At the ML-DFT (r2SCAN) level, amorphous Mn60B18C15P7 (remark: a learned potential made the glass) shows a ⟨CN⟩ of 10.7. At the ML-r2SCAN+rVV10 shifted to the HSE06 gap level, AsBaMgPSr (space group C2/m, No. 12) shows a birefringence in the long-wavelength limit of 0.059. According to ML-DFT (r2SCAN), NiSe4Sn2 (space group Pbam, No. 55) has a second-order elastic constant C66 of 16.9 GPa. According to ML-r2SCAN+U, Ba3Ca9Fe2Ir (space group P6_3/mmc, No. 194) has a transverse contraction ratio of 0.268. According to ML-r2SCAN+rVV10 shifted to the HSE06 gap, BMgP2Rb (space group P321, No. 150) has a theoretical maximum power conversion efficiency of a 0.5 μm thick solar cell from direct absorption of 7.8 %. At the ML-DFT (r2SCAN) level, Ba2PtAu (space group P21/m) shows an absorption cross section per particle volume (C_abs/V) for a small sphere immersed in water, 700 to 1350 nm of 10.0 μm²/μm³. At the ML-DFT (r2SCAN) level, Mo5Si3 (space group I4/mcm, No. 140) shows a F_vib including zero-point energy at 600 K of -92 meV per atom. According to ML-r2SCAN+rVV10, SrSb2O6(10-12) with a Mg2Si(110) overlayer has a shortest interfacial contact distance of 1.89 Å.